Machine-learning estimates, not calculations

With ML-predicted HSE06, we obtain for O on N's site next to interstitial Ni in BN in F-43m (remark: shallow levels aren't counted) a thermodynamic charge transition level (+2/+1) from the valence band of 1.64 eV.
With estimated HSE06, we obtain for Sc substituting for Al next to a Mn_i interstitial in α-Al2O3 in R-3c (remark: shallow levels aren't counted) a transition level above valence band (-1/-2) of 7.91 eV.
With ML-estimated HSE06, we obtain for Zn on Ga's site next to interstitial O in β-Ga2O3 in C2/m (remark: shallow levels aren't counted) a transition level for 0/-1 relative to the VBM of 2.09 eV.
Calculations on a complex of substitutional N on the O site and a vacant Hf site at nearest-neighbour separation in monoclinic HfO2 with surrogate HSE06 (remark: shallow levels aren't counted) yield a -3/-5 charge-state transition energy above the VBM of 3.26 eV.